Surrogate-model predictions

[ML-estimated HSE06 hybrid DFT] cubic Sc2O3 (Ia-3), C on O's site next to interstitial Mn (remark: shallow levels aren't counted): transition level above valence band (-1/-2) = 5.16 eV
[estimated HSE06 hybrid DFT] zinc-blende GaAs (F-43m), Cl on As's site next to Ge on Ga's site: binding energy (positive if they attract) (Fermi level at the conduction band's bottom) = 0.66 eV
[ML-predicted HSE06 hybrid DFT] 3C-silicon carbide, defect pair of a vanadium interstitial defect and B replacing Si (remark: shallow levels aren't counted): transition level below conduction band (+1/0) = 0.38 eV
[ML-HSE06 hybrid DFT] MgO (Fm-3m), Ge on Mg's site next to Hf on Mg's site (remark: shallow levels aren't counted): transition level below conduction band (+2/+1) = 1.58 eV
[surrogate HSE06 hybrid DFT] antiferrodistortive strontium titanate, defect pair of a H interstitial defect and Cd replacing Ti: binding energy (positive if they attract) (between neutral defects) = 2.72 eV
[estimated HSE06 hybrid DFT] zircon (ZrSiO4), defect pair of a Ni interstitial defect and Hf replacing Zr: binding energy (positive if they attract) (between neutral defects) = 0.19 eV
[ML-predicted HSE06 hybrid DFT] sapphire (alumina), defect pair of N replacing O and I replacing O: binding energy (positive if they attract) (I_O(+1) + N_O(+3) → I_O–N_O(+4)) = 0.17 eV
[ML-predicted HSE06 hybrid DFT] m-hafnium oxide, defect pair of a Cu interstitial defect and B replacing Hf: binding energy (positive if they attract) (B_Hf(-1) + Cu_i(0) → B_Hf–Cu_i(-1)) = 2.08 eV
[ML-HSE06 hybrid DFT] zincblende indium phosphide, defect pair of a Mn interstitial defect and Be replacing In (remark: shallow levels aren't counted): transition level below conduction band (+1/0) = 0.5 eV
[ML-HSE06 hybrid DFT] rhombohedral perovskite lanthanum aluminate, defect pair of Zn replacing Al and W replacing La (remark: shallow levels aren't counted): transition level above valence band (+4/+3) = 0.09 eV
[estimated r2SCAN meta-GGA] wurtzite zinc oxide, N_i diffusion, -1 charge state: migration barrier = 1.7 eV
[ML-estimated HSE06 hybrid DFT] hexagonal lanthanum oxide, defect pair of In replacing La and Be replacing La (remark: shallow levels aren't counted): transition level above valence band (+2/+1) = 0.49 eV
[ML-HSE06 hybrid DFT] cubic Y2O3 (Ia-3), Li on Y's site next to interstitial Cl: binding energy (positive if they attract) (Li_Y(0) + Cl_i(+1) → Li_Y–Cl_i(+1)) = 1.92 eV
[estimated HSE06 hybrid DFT] wurtzite gallium nitride (P63mc, no. 186), defect pair of P replacing N and Cu replacing Ga: binding energy (positive if they attract) (Cu_Ga(-2) + P_N(0) → Cu_Ga–P_N(-2)) = 0.35 eV
[ML-HSE06 hybrid DFT] ceria (CeO2) (Fm-3m, no. 225), defect pair of Mg replacing Ce and B replacing Ce: binding energy (positive if they attract) (B_Ce(-1) + Mg_Ce(0) → B_Ce–Mg_Ce(-1)) = 0.97 eV
[estimated HSE06 hybrid DFT] IGZO (InGaZnO4) (P2/m, no. 10), defect pair of Sb replacing In and antisite Ga on the Zn sublattice, long-range-ordered alloy: binding energy (positive if they attract) (Ga_Zn(+1) + Sb_In(+2) → Ga_Zn–Sb_In(+3)) = -0.64 eV